Within ML-r2SCAN meta-GGA, Dy₂Fe₂Ga₂C [C2/m, #12] is found to have a Debye temperature of 325 K. Yb₂PdCu [Amm2, #38] was studied in ML-r2SCAN meta-GGA, where its Debye temperature equals 195 K. Within ML-r2SCAN meta-GGA, Mn6B2CN [Fm-3m] is found to have a Debye temperature of 668 K. Sr₃GeO₄ [Pa-3, #205] was studied in ML-HSE06 hybrid DFT, where its Debye temperature equals 363 K. Ni6ZnSn [P-6m2] was studied in ML-r2SCAN meta-GGA, where its Debye temperature equals 409 K. Within ML-r2SCAN meta-GGA, PdCo₄Zn₅ [P4/mmm, #123] is found to have a Debye temperature of 388 K. Within ML-r2SCAN meta-GGA, PbB₂Se₄ [I422, #97] is found to have a Debye temperature of 223 K. Within ML-r2SCAN meta-GGA, SrPdMg [P6₃/mmc, #194] is found to have a Debye temperature of 220 K.